* Y3MgSc8P2N6 in P-42m: ML-DFT-r2SCAN phonon-limited resistivity at 300 K 33.3 μΩ cm
* fluorite-type samarium dihydride: ML-DFT-r2SCAN phonon-limited resistivity at 300 K 18.4 μΩ cm
* ZrNi2ZnAl4 in I4/mmm: ML-DFT-r2SCAN phonon-limited resistivity at 300 K 13.6 μΩ cm
* Ti3ZnC in Cmcm: ML-DFT-PBEsol phonon-limited resistivity at 300 K 47 μΩ cm
* Cs15Sc2H18 in I23: ML-DFT-r2SCAN phonon-limited resistivity at 300 K 66 μΩ cm
* TaMnRu2 in P4/mmm: ML-DFT-r2SCAN phonon-limited resistivity at 300 K 19.3 μΩ cm
* Cr8ZnAl3 in P4/mmm: ML-DFT-r2SCAN phonon-limited resistivity at 300 K 45.5 μΩ cm
* V28Co5Tc7Mo21Ir in Pmmm: ML-DFT-r2SCAN phonon-limited resistivity at 300 K 16.8 μΩ cm
* HoPt2Mg in C2/m: ML-DFT-r2SCAN phonon-limited resistivity at 300 K 13.2 μΩ cm
* YScFeSi2 in I4/mmm: ML-DFT-PBEsol phonon-limited resistivity at 300 K 70 μΩ cm
* Ta12Cr in R-3m: ML-DFT-r2SCAN phonon-limited resistivity at 300 K 105 μΩ cm
* MnCo3Ni3P16Pd in P-3m1: ML-DFT-r2SCAN phonon-limited resistivity at 300 K 43.3 μΩ cm
* Y8P3Te3Se in R-3m: ML-DFT-r2SCAN phonon-limited resistivity at 300 K 54 μΩ cm
* LaNi2B2 in P1: ML-DFT-r2SCAN phonon-limited resistivity at 300 K 84 μΩ cm
* ScIn2NiPt in Pmma: ML-DFT-r2SCAN phonon-limited resistivity at 300 K 19.6 μΩ cm
* Hf5Ti10C4Se3N8 in P4mm: ML-DFT-PBEsol phonon-limited resistivity at 300 K 27.2 μΩ cm
* MoRhIr2 in Ama2: ML-DFT-PBEsol phonon-limited resistivity at 300 K 20.3 μΩ cm
* VZrC2 in R-3m: ML-PBEsol + SOC phonon-limited resistivity at 300 K 36.1 μΩ cm
* NdCoC2 in P4mm: ML-DFT-r2SCAN phonon-limited resistivity at 300 K 40.0 μΩ cm
* TiPd2Au2 in P21/m: ML-DFT-PBEsol phonon-limited resistivity at 300 K 28.5 μΩ cm
* BaY3 in Fm-3m: ML-DFT-r2SCAN phonon-limited resistivity at 300 K 108 μΩ cm
* Sc2MgIn5 in Pbam: ML-DFT-r2SCAN phonon-limited resistivity at 300 K 12.9 μΩ cm
* SrAu2Si2 in I4/mmm: ML-DFT-r2SCAN phonon-limited resistivity at 300 K 15.6 μΩ cm
* ZnNiAg9Au in P4/mmm: ML-DFT-r2SCAN phonon-limited resistivity at 300 K 4.27 μΩ cm
* dichromium carbide in R-3m: ML-DFT-r2SCAN phonon-limited resistivity at 300 K 31.2 μΩ cm
* Na7Cu7Sb7MoP4 in P63mc: ML-DFT-r2SCAN phonon-limited resistivity at 300 K 70 μΩ cm
* BeMg3Si4 in Pmm2: ML-DFT-PBEsol phonon-limited resistivity at 300 K 22.0 μΩ cm
* La3Sc in I4/mmm: ML-DFT-r2SCAN phonon-limited resistivity at 300 K 84 μΩ cm
* Al3Zn2Cu3O10 in Cmmm: ML-PBEsol + SOC phonon-limited resistivity at 300 K 60 μΩ cm
* GeTeTl in P63/mmc: ML-DFT-PBEsol phonon-limited resistivity at 300 K 67 μΩ cm
* LaNiGe in I41md: ML-PBEsol + SOC phonon-limited resistivity at 300 K 123 μΩ cm
* Y4Zr2Bi3O12 in I4/mmm: ML-DFT-r2SCAN phonon-limited resistivity at 300 K 36.6 μΩ cm